ML-r2SCAN meta-GGA gives hexagonal TlAu₂Sb [P-6m2] an estimated electronic band gap of 0.00 eV. ML-r²SCAN+rVV10 predicts that amorphous B59P31Mg10 oxide (remark: a learned potential made the glass) has an E of 44.9 GPa. ML-r2SCAN meta-GGA gives orthorhombic Sn₃Sr₇O₂(1 1 0) [Cmmm] a specific surface energy of 0.61 J m-2. ML-r2SCAN meta-GGA predicts that hexagonal In₆Ta₂TiCs [P-62m] has a B_0 of 35.6 GPa. ML-r2SCAN meta-GGA predicts that rhombohedral Mo₄Fe₇LaO₂₄ [R-3m] has an average lattice thermal conductivity κ_L at room temperature without isotope scattering (Boltzmann transport equation, r2SCAN) of 1.78 W/mK. ML-r²SCAN+rVV10 gives triclinic Ag₄MnK₂CsBr₉ [P1] a valence-band hole effective mass of 1.00 mₑ. an ML model of a dielectric-dependent hybrid + SOC gives the junction between LaScO₃ and LaLuO₃ on Sr₀.₅Pb₀.₅HfO₃(001) (remark: this method failed a lab check) a valence band offset of LaScO₃ with respect to LaLuO₃ of -0.32 eV. ML-HSE06 + SOC gives the junction between InGaAs (In content 31.25%) and MgS on In₀.₆₂₅Ga₀.₃₇₅As₀.₅Sb₀.₅(001) (remark: this method failed a lab check) a conduction band offset of MgS with respect to In₀.₃₁₂₅Ga₀.₆₈₇₅As of 1.27 eV. ML-r²SCAN+rVV10 with HSE06 band edges predicts that Mg on Ga's site in Sr2GaAlSe5 [Cmc21] (in the growth that favours it most) (remark: further charges may be stable) has a midgap formation energy of 0.09 eV. ML-r2SCAN meta-GGA gives BeSc2GeS6 [P21/c] an electron band mass of 1.25 mₑ. an ML model of a dielectric-dependent hybrid + SOC predicts that the junction between Sr₀.₅Ca₀.₅TiO₃ and Sr₀.₅Pb₀.₅TiO₃ on SrTiO₃(001) (remark: this method failed a lab check) has a valence band offset of Sr₀.₅Ca₀.₅TiO₃ with respect to Sr₀.₅Pb₀.₅TiO₃ of -1.05 eV. ML-r²SCAN+rVV10 with HSE06 band edges predicts that monolayer SnSe on As(01-12) (remark: this method failed a lab check) has an n-SBH of 1.02 eV. ML-r²SCAN+rVV10 gives triclinic Ga₃CuSe₅(0 1 1) [P1] a specific surface energy of 0.58 J m-2. ML-r2SCAN meta-GGA predicts that cubic InRuNbMg [F-43m] has a B_0 of 153 GPa. ML-r²SCAN+U predicts that monoclinic CrP₅O₁₅ [Pc] has a valence-band hole effective mass of 12.3 mₑ. ML-r2SCAN meta-GGA predicts that orthorhombic Al₂SrGeN₄ [Pmn2₁] has an electronic dielectric permittivity ε_el (r2SCAN meta-GGA) of 4.73. ML-r²SCAN+rVV10 with HSE06 band edges predicts that Pa-3 PtP2(110) on P-4m2 InGaP2(112) [zincblende (110)], fit 3 has a valence band offset of PtP₂ with respect to InGaP₂ of 0.03 eV. ML-r²SCAN+rVV10 gives monoclinic CuYDy₂Li₂Te₃Se₃(0 0 1) [P2₁/c] (from the bulk band edges) (remark: 4f levels left out) an E_vac − E_VBM of 5.08 eV. ML-r²SCAN+rVV10 predicts that the Cu–N exchange defect in triclinic CuN₁₀ [P-1] (charge: 0) has an energy cost of swapping two nearby atoms of 1.99 eV. ML-RPBE predicts that monoclinic MgSiS₃(1 0 -2) [P2₁/m] has a RPBE-calculated adsorption energy E_ads for OH of 1.15 eV. ML-r2SCAN meta-GGA gives Ni as a dilute alloying solute in cubic Ti (titanium) [Im-3m] an enthalpy of dissolution of the solute from its elemental form of -0.16 eV. ML-HSE06 + SOC predicts that the junction between CdSSe (Se content 18.75%) and In₀.₁₂₅Al₀.₇₅Ga₀.₁₂₅As₀.₆₂₅Sb₀.₃₇₅ on InP(110) (remark: this method failed a lab check) has a valence band offset of CdS₀.₈₁₂₅Se₀.₁₈₇₅ with respect to In₀.₁₂₅Al₀.₇₅Ga₀.₁₂₅As₀.₆₂₅Sb₀.₃₇₅ of -1.38 eV. ML-r²SCAN with HSE06 band edges predicts that the YIr–AlP(001) interface (remark: this method failed a lab check) has an n-SBH of 0.35 eV. ML-r²SCAN+rVV10 gives Zn(0001) on TiO2(001) (anatase structure) (remark: this method failed a lab check) a work of separation of 0.62 J m-2. ML-r2SCAN meta-GGA predicts that amorphous aluminum silicon oxynitride (Si/(Al+Si) = 0.48, N/(N+O) = 0.32) (remark: a learned potential made the glass) has an energy of formation (E_form) of -2.35 eV atom⁻¹. ML-HSE06 + SOC predicts that the junction between In₀.₄₃₇₅Ga₀.₅₆₂₅As₀.₃₁₂₅P₀.₆₈₇₅ and InGaAs (In content 12.5%) on GaAs(001) (remark: this method failed a lab check) has a valence band offset of In₀.₄₃₇₅Ga₀.₅₆₂₅As₀.₃₁₂₅P₀.₆₈₇₅ with respect to In₀.₁₂₅Ga₀.₈₇₅As of -0.32 eV. ML-r²SCAN on a learned potential's paths predicts that Ba vacancy hopping in orthorhombic BaSi₂ (barium silicide) [Pnma] (path: the easiest) has a migration energy of 1.13 eV. ML-r2SCAN meta-GGA predicts that C10H8N6O7 [P-1] has an average lattice thermal conductivity κ_L at room temperature without isotope scattering (Boltzmann transport equation, r2SCAN) of 1.52 W/mK. ML-r2SCAN meta-GGA predicts that amorphous W₀.₆₁Ti₀.₃₉ (remark: a learned potential made the glass) has a formation energy relative to the pure elements of 0.25 eV atom⁻¹. ML-r²SCAN+rVV10 predicts that amorphous Sr50Co50 oxide (remark: a learned potential made the glass) has an E of 58 GPa. ML-r2SCAN meta-GGA predicts that Al₂O₃ with a crystalline Mo₃WC₄ overlayer (remark: a learned potential made the glass) has an unrelaxed work of separation of 0.88 J m-2. ML-r2SCAN meta-GGA gives orthorhombic GeRu₂O₆ [Pmma] a shear modulus G of 122 GPa.